Machine-learning estimates, not calculations

{"compound": "wurtzite GaN", "space_group": "P63mc", "system": "defect pair of a Cd-on-Ga substitution and a Zr-on-Ga substitution", "method": "estimated HSE06", "binding energy of the complex for neutral defects (> 0 is attractive) [eV]": 3.29}
{"compound": "2H-WS2", "system": "defect pair of a Zr-on-W substitution and the W vacancy", "method": "estimated HSE06", "binding energy of the complex for neutral defects (> 0 is attractive) [eV]": 1.12}
{"compound": "alpha-quartz SiO2", "system": "defect pair of the O vacancy and Fe in an interstitial position", "method": "ML-HSE06", "remark": "shallow levels aren't counted", "trap level Et − Ev (4+/3+) [eV]": 0.32}
{"compound": "beta-Ga2O3", "system": "defect pair of a Hf-on-Ga substitution and a Te-on-O substitution", "method": "ML-predicted HSE06", "binding energy of the complex for Hf_Ga• + Te_O× → (Hf_Ga–Te_O)• (> 0 is attractive) [eV]": -0.25}
{"compound": "bixbyite In2O3", "space_group": "Ia-3", "system": "C on O's site next to Te on O's site", "method": "surrogate HSE06", "binding energy of the complex for n-type limit, EF = Ec (> 0 is attractive) [eV]": 0.92}
{"compound": "2H-MoS2", "space_group": "P63/mmc", "system": "S on Mo's site next to Si on Mo's site", "method": "surrogate HSE06", "binding energy of the complex for S_Mo× + Si_Mo× → (S_Mo–Si_Mo)× (> 0 is attractive) [eV]": 0.37}
{"compound": "zinc telluride (ZnTe)", "space_group": "F-43m", "system": "defect pair of a S-on-Te substitution and F in an interstitial position", "method": "ML-HSE06", "remark": "shallow levels aren't counted", "trap level Et − Ev (+/−) [eV]": 0.25}
{"compound": "monoclinic HfO2", "system": "defect pair of an In-on-Hf substitution and Na in an interstitial position", "method": "ML-predicted HSE06", "binding energy of the complex for In_Hf′ + Na_i′ → (In_Hf–Na_i)′′ (> 0 is attractive) [eV]": 0.39}
{"compound": "zinc-blende Si0.5Ge0.5", "space_group": "F-43m", "system": "defect pair of an Al-on-Ge substitution and an As-on-Ge substitution, an ordered alloy", "method": "estimated HSE06", "binding energy of the complex for p-type limit, EF = Ev (> 0 is attractive) [eV]": 0.34}
{"compound": "rhombohedral perovskite LaAlO3", "system": "defect pair of a Ge-on-Al substitution and Mn in an interstitial position", "method": "ML-HSE06", "binding energy of the complex for neutral defects (> 0 is attractive) [eV]": 0.49}
{"compound": "cobalt silicide (CoSi2)", "space_group": "Fm-3m", "system": "diffusion of the As_Si-V_Si complex, fluorite-type", "method": "surrogate r2SCAN", "migration barrier [eV]": 2}
{"compound": "zinc-blende GaAs", "space_group": "F-43m", "system": "defect pair of a Te-on-As substitution and Cl in an interstitial position", "method": "estimated HSE06", "binding energy of the complex for p-type limit, EF = Ev (> 0 is attractive) [eV]": -0.22}
{"compound": "theta-Al2O3", "space_group": "C2/m", "system": "defect pair of a B-on-Al substitution and a Te-on-O substitution", "method": "ML-HSE06", "binding energy of the complex for p-type limit, EF = Ev (> 0 is attractive) [eV]": 1.58}
{"compound": "4H-SiC", "system": "defect pair of a Bi-on-C substitution and Cl in an interstitial position", "method": "estimated HSE06", "binding energy of the complex for Bi_C• + Cl_i′ → (Bi_C–Cl_i)× (> 0 is attractive) [eV]": 0.99}
{"compound": "wurtzite AlN", "space_group": "P63mc", "system": "As on N's site next to Mg on Al's site", "method": "surrogate HSE06", "remark": "shallow levels aren't counted", "trap level Et − Ev (+/0) [eV]": 1.38}
{"compound": "hexagonal La2O3", "space_group": "P-3m1", "system": "B on La's site next to interstitial O", "method": "ML-estimated HSE06", "remark": "shallow levels aren't counted", "trap level Et − Ev (+/0) [eV]": 1.21}
{"compound": "wurtzite ZnO", "space_group": "P63mc", "system": "Hf on Zn's site next to Mo on Zn's site", "method": "ML-HSE06", "remark": "shallow levels aren't counted", "trap depth Ec − Et (3+/2+) [eV]": 0.56}
{"compound": "zinc-blende BN", "system": "defect pair of a C-on-B substitution and a Sn-on-B substitution", "method": "ML-estimated HSE06", "remark": "shallow levels aren't counted", "trap level Et − Ev (0/2−) [eV]": 5.53}
{"compound": "Si-I", "system": "defect pair of a substitutional Ga impurity and a substitutional P impurity", "method": "estimated HSE06", "binding energy of the complex for Ga_Si′ + P_Si• → (Ga_Si–P_Si)× (> 0 is attractive) [eV]": 0.78}
{"compound": "Y2O3", "space_group": "Ia-3", "system": "Se migration by the vacancy mechanism, bixbyite, on O's site, paired with a vacancy of O, charge 0", "method": "estimated r2SCAN", "migration barrier [eV]": 2.96}
{"compound": "monoclinic ZrO2", "system": "defect pair of a Na-on-Zr substitution and a Ta-on-Zr substitution", "method": "ML-estimated HSE06", "remark": "shallow levels aren't counted", "trap level Et − Ev (0/2−) [eV]": 1.44}
{"compound": "ordered Hf0.5Zr0.5O2", "space_group": "Pc", "system": "defect pair of a Si-on-Hf substitution and a Zn-on-Hf substitution, an ordered alloy", "method": "ML-predicted HSE06", "binding energy of the complex for Si_Hf× + Zn_Hf′′ → (Si_Hf–Zn_Hf)′′ (> 0 is attractive) [eV]": 0.67}
{"compound": "Si2N2O", "space_group": "Cmc21", "system": "interstitial Cr (Cr_i) diffusion, orthorhombic, q=0", "method": "surrogate HSE06", "migration barrier [eV]": 0.38}
{"compound": "Si3N4", "space_group": "P63/m", "system": "interstitial B (B_i) diffusion, β-phase, q=0", "method": "ML-estimated r2SCAN", "migration barrier [eV]": 1.04}